Machine-learning estimates, not calculations

| compound | method | remark | interfacial work of separation [J/m^2] |
|---|---|---|---|
| hexagonal tungsten disulfide (0001) with a hexagonal Ti2GaN(0001) overlayer | estimated r2SCAN+rVV10 | this method failed a lab check: work of separation | 1.77 |
| cubic HfPdSn(110) with a cubic niobium-tin(110) overlayer | estimated r2SCAN+rVV10 | this method failed a lab check: work of separation | 3.8 |
| orthorhombic silver thiophosphate (100) with an orthorhombic Pd2B(110) overlayer | estimated r2SCAN+rVV10 | this method failed a lab check: work of separation | 1.49 |
| cubic YNi2(100) with a tetragonal pentatungsten trisilicide (110) overlayer | estimated r2SCAN+rVV10 | - | 3.67 |
| P63/mmc Be(10-11) on Fd-3m Pd13Te3(100) | estimated r2SCAN+rVV10 | - | 3.66 |
| I41/amd WB(001) on I4/mmm Pt2Si(101) | estimated r2SCAN+rVV10 | - | 2.79 |
| R32 Ni3S2(10-11) on P4/nmm SrTiN2(001) | estimated r2SCAN+rVV10 | this method failed a lab check: work of separation | 1.64 |
| cubic silicon(110) with a cubic tantalum nitride (100) overlayer | estimated r2SCAN+rVV10 | this method failed a lab check: work of separation | 2.19 |
| C2/c V2Se9(110) on R-3 CaSnO3(01-12) | estimated r2SCAN+rVV10 | - | 0.83 |
| Pm-3m TlBr(110) on C2/c Ta2O5(110) | estimated r2SCAN+rVV10 | - | 0.67 |
| cubic zinc telluride (110) with a cubic HoTl(110) overlayer | estimated r2SCAN+rVV10 | this method failed a lab check: work of separation | 1.12 |
| P-43m Cu3TaSe4(100) on P21/c NdS2(100) | estimated r2SCAN+rVV10 | - | 0.93 |